non-crystalline S₆₆Sb₂₀Te₁₄ | ML-r2SCAN+D3 (remark: a learned potential made the glass) | estimated electronic band gap ignoring tail states 1.2 eV
amorphous Si9Sb4Se87 | ML-HSE06 (remark: a learned potential made the glass) | estimated electronic band gap ignoring tail states 2.2 eV
amorphous Sb87Ti13 oxide | ML-HSE06 (remark: a learned potential made the glass) | estimated band gap (tail states included) 3.5 eV
non-crystalline Se₇₁Ge₁₈S₁₁ | ML-HSE06 (remark: a learned potential made the glass) | estimated electronic band gap ignoring tail states 2.4 eV